Estimated by a model fitted to DFT

[surrogate r2SCAN+rVV10] cubic YbIn(110)/orthorhombic Zr3AlN(001): work of separation W_sep = 2.24 J/m^2
[surrogate r2SCAN+rVV10] YB2(10−11) (aluminium diboride type)/Zr(0001) interface (remark: this method has passed no lab check, and failed one on pairs that react): work of separation W_sep = 3.16 J/m^2
[surrogate r2SCAN+rVV10] orthorhombic BaI2(100)/rhombohedral LiRhO2(0001): work of separation W_sep = 0.35 J/m^2
[surrogate r2SCAN+rVV10] hexagonal Ti3Al(10-10)/hexagonal MgB2(10-10): work of separation W_sep = 5.34 J/m^2
[surrogate r2SCAN+rVV10] cubic SrTl(100)/cubic LaRh2(100): work of separation W_sep = 2.23 J/m^2
[surrogate r2SCAN+rVV10] LaScO3(001) (orthorhombic perovskite type)/CuPd(110) interface (remark: this method failed a lab check: a work of adhesion's change between two substrates): work of separation W_sep = 1.4 J/m^2
[surrogate r2SCAN+rVV10] hexagonal Ti2AlC(0001)/tetragonal Pt2Si(100): work of separation W_sep = 4.68 J/m^2
[surrogate r2SCAN+rVV10] Pnma Pd3B(110) on P43212 Y2Ge2O7(001) (remark: this method failed a lab check: work of separation): work of separation W_sep = 1.19 J/m^2
[surrogate r2SCAN+rVV10] orthorhombic InPO4(001)/orthorhombic SnS(100): work of separation W_sep = 0.79 J/m^2
[surrogate r2SCAN+rVV10] Fm-3m Ag(111) on Pm-3m PaIr3(100): work of separation W_sep = 2.83 J/m^2
[surrogate r2SCAN+rVV10] tetragonal Hf3Si2(110)/rhombohedral CaSnO3(0001) (remark: this method failed a lab check: work of separation): work of separation W_sep = 1.07 J/m^2
[surrogate r2SCAN+rVV10] Cmcm SrSn(010) on I4/mmm TiGa3(101): work of separation W_sep = 1.24 J/m^2